Estimated by a model fitted to DFT

compound; functional; remark; ideal work of separation [J/m^2]
Sn (110)/LaZn₅ (11-21) stack; estimated r²SCAN+rVV10; -; 1.7
P-421c Pd4Se(110) on Pm-3m VRh3(100); estimated r²SCAN+rVV10; -; 4.6
PdCoO₂ (01-12)/Ag (111) stack; estimated r²SCAN+rVV10; -; 1.6
NbC (100)/Ta₄N₅ (100) stack; estimated r²SCAN+rVV10; -; 2.2
YIr₂ (100)/Pd₂Si (10-10) stack; estimated r²SCAN+rVV10; -; 3.5
SrO (100)/K₂MgH₄ (001) stack; estimated r²SCAN+rVV10; -; 0.3
TiRu (100)/TiIr₃ (110) stack; estimated r²SCAN+rVV10; -; 5.9
MgI₂ (01-11)/cubic CdS (110) stack; estimated r²SCAN+rVV10; -; 0.3
InTe (100)/ZnSe₂ (110) stack; estimated r²SCAN+rVV10; this method failed a lab check: work of separation; 0.6
TiSi₂ (010) [Cmcm]/SrSi₆N₈ (010) stack; estimated r²SCAN+rVV10; this method failed a lab check: work of separation; 2.5
ScSe (100)/Cu₆Sn₅ (001) stack; estimated r²SCAN+rVV10; -; 1.1
Yb (111)/Nb₃Te (111) stack; estimated r²SCAN+rVV10; -; 2.2
TiSi₂ (021) [Cmcm]/NaHoS₂ (0001) stack; estimated r²SCAN+rVV10; this method failed a lab check: work of separation; 0.4
Pm-3m NiAl(110) on Fddd Ag2SO4(011); estimated r²SCAN+rVV10; this method failed a lab check: work of separation; 1.9
IrGe₄ (10-11)/NaF (100) stack; estimated r²SCAN+rVV10; this method failed a lab check: work of separation; 0.3
Ir (110)/W₂B (211) stack; estimated r²SCAN+rVV10; -; 6.1
β-W (111)/Y₄C₅ (100) stack; estimated r²SCAN+rVV10; -; 2.9
C2/m CuAl(11-2) on Im-3m Cr(100); estimated r²SCAN+rVV10; -; 2.8
HfB₂ (10-11)/TbMg (110) stack; estimated r²SCAN+rVV10; -; 2.7
ZrW₂ (111)/Mg₄Nb₂O₉ (0001) stack; estimated r²SCAN+rVV10; this method failed a lab check: work of separation; 2.5
TiSb₂ (112)/MnIr (101) stack; estimated r²SCAN+rVV10; -; 2.8
Ir (111)/LiPb (01-12) stack; estimated r²SCAN+rVV10; -; 2.7
Cu₂GeTe₃ (101)/BaF₂ (111) stack; estimated r²SCAN+rVV10; this method failed a lab check: work of separation; 0.3
Fd-3m Bi2Ru2O7(111) on R-3m Bi2GeTe4(0001); estimated r²SCAN+rVV10; this method failed a lab check: work of separation; 0.6
Pt (110)/Li₂S (110) stack; estimated r²SCAN+rVV10; this method failed a lab check: work of separation; 2.1
Fm-3m PtSn2(111) on Fm-3m Pt(110); estimated r²SCAN+rVV10; -; 3.3
TaRu (110)/SiO₂ (001) [I-42d] stack; estimated r²SCAN+rVV10; this method failed a lab check: work of separation; 2.9
ScPt₃ (110)/Cu (111) stack; estimated r²SCAN+rVV10; -; 3.7
Pnma LaRhO3(100) on R3c BiFeO3(11-20); estimated r²SCAN+rVV10; -; 3.1
In (101)/NaNO₃ (10-11) stack; estimated r²SCAN+rVV10; this method failed a lab check: work of separation; 0.3
NbSe₃ (001)/GeS (001) stack; estimated r²SCAN+rVV10; this method failed a lab check: work of separation; 0.5
PdCoO₂ (0001)/ScRh₃ (111) stack; estimated r²SCAN+rVV10; -; 5